ML-r2SCAN+rVV10 predicts that CuAu(101) on MgTiO3(10−14) (ilmenite structure) (remark: this method failed a lab check) has a W_sep of 0.81 J m-2.
ML-r2SCAN+rVV10 predicts that a film of CoAl (110) on KMgF3 (110) (remark: this method failed a lab check) has a W_sep of 0.59 J m-2.
ML-r2SCAN+rVV10 predicts that a film of CoAl (110) on B-terminated VB2 (0001) (remark: this method failed a lab check) has a W_sep of 4.11 J m-2.
ML-r2SCAN+rVV10 predicts that a film of Ir (111) on SrO-terminated SrTiO3 (001) (remark: this method failed a lab check) has a W_sep of 0.90 J m-2.